Surrogate-model predictions

With estimated r²SCAN+rVV10, we obtain for hexagonal CrSb(10-10) on an orthorhombic YSi(010) substrate an ideal work of separation (W<sub>sep</sub>) of 1.48 J m-2.
With estimated r²SCAN+rVV10, we obtain for cubic SrMg(111) on an orthorhombic BaAg<sub>2</sub>(011) substrate an ideal work of separation (W<sub>sep</sub>) of 1.08 J m-2.
With estimated r²SCAN+rVV10, we obtain for hexagonal YB<sub>2</sub>(10-11) on a cubic SrO(100) substrate (remark: this method failed a lab check: work of separation) an ideal work of separation (W<sub>sep</sub>) of 0.83 J m-2.
With estimated r²SCAN+rVV10, we obtain for tetragonal CoGa<sub>3</sub>(001) on a rhombohedral Ni<sub>3</sub>Se<sub>2</sub>(10-11) substrate an ideal work of separation (W<sub>sep</sub>) of 1.92 J m-2.